Estimates from a network trained on simulations for known or invented materials:

[ML-r2SCAN] BGeRh₂Ta₂ in Pmm2, No. 25: bulk modulus B0 = 248 GPa
[ML-r2SCAN] Na₇Tl intermetallic in Fm-3m, No. 225: bulk modulus B0 = 10.6 GPa
[ML-PBEsol] As₆OS₂Sn₉ in P1, No. 1: bulk modulus B0 = 34.3 GPa
[ML-r2SCAN] Ce3Al in Cmcm: bulk modulus B0 = 39.1 GPa